Estimated by a model fitted to DFT

According to surrogate r2SCAN+rVV10, Cu2CdGeSe4(001) on PtS(101) has an interfacial work of separation of 0.5 J/m2.
According to surrogate r2SCAN+rVV10, BaAg2(011) on La4Ti3O12(0001) (remark: this method failed a lab check: work of separation) has an interfacial work of separation of 1 J/m2.
At the surrogate r2SCAN+rVV10 level, Ag2SO4(001) on CaCO3(0001) shows an interfacial work of separation of 0.9 J/m2.
According to surrogate r2SCAN+rVV10, I4/m Nb4N5(100) on Pnnm CaBr2(010) (remark: this method failed a lab check: work of separation) has an interfacial work of separation of 1.2 J/m2.
At the surrogate r2SCAN+rVV10 level, Ag2F(10-10) on ScF3(100) (remark: this method failed a lab check: work of separation) shows an interfacial work of separation of 1.1 J/m2.
At the surrogate r2SCAN+rVV10 level, AgInTe2(110) on cubic ZnS(110) shows an interfacial work of separation of 0.3 J/m2.
At the surrogate r2SCAN+rVV10 level, Hf(10-10) on tetragonal GeO2(100) (remark: this method failed a lab check: work of separation) shows an interfacial work of separation of 5.5 J/m2.
According to surrogate r2SCAN+rVV10, Ti3InN(100) on CaHBr(001) (remark: this method failed a lab check: work of separation) has an interfacial work of separation of 0.3 J/m2.